Surrogate-model predictions

- AgMg (110) on top of LaOBr (001): ML-estimated r2SCAN+rVV10 (remark: this method failed a lab check: a work of adhesion's change between two substrates) work of separation 0.24 J/m2
- P63/mmc AuSn(0001) on P-3m1 TiTe2(0001): ML-estimated r2SCAN+rVV10 work of separation 0.89 J/m2
- orthorhombic Ag3Sn (100)/hcp Tl (0001) junction: ML-estimated r2SCAN+rVV10 work of separation 1.16 J/m2
- Zr (0001) on top of C-terminated Ti3AlC (111): ML-estimated r2SCAN+rVV10 (remark: this method has passed no lab check, and failed one on pairs that react) work of separation 4.59 J/m2
- trigonal SrMg2As2 (10-11)/rhombohedral RbTbSe2 (10-11) junction: ML-estimated r2SCAN+rVV10 work of separation 0.65 J/m2
- Zr(0001) on CaCO3(10−14) (calcite structure): ML-estimated r2SCAN+rVV10 (remark: this method failed a lab check: a work of adhesion's change between two substrates) work of separation 1.1 J/m2
- hexagonal BN (0001)/rhombohedral Ba2PCl (10-14) junction: ML-estimated r2SCAN+rVV10 work of separation 0.34 J/m2
- rutile RuO2 (100)/γ′-Cu3Al (100) junction: ML-estimated r2SCAN+rVV10 work of separation 2.6 J/m2
- B2 PrMg (100)/cubic YMg (110) junction: ML-estimated r2SCAN+rVV10 work of separation 1.6 J/m2
- Fm-3m ThGe(100) on I41/amd ThSiO4(110): ML-estimated r2SCAN+rVV10 (remark: this method failed a lab check: work of separation) work of separation 1.18 J/m2
- monoclinic Ir4Si5 (001)/tetragonal Zr3GeO8 (101) junction: ML-estimated r2SCAN+rVV10 (remark: this method failed a lab check: work of separation) work of separation 2.24 J/m2
- monoclinic TaTe2 (20-1)/cubic FeNi3 (110) junction: ML-estimated r2SCAN+rVV10 work of separation 1.56 J/m2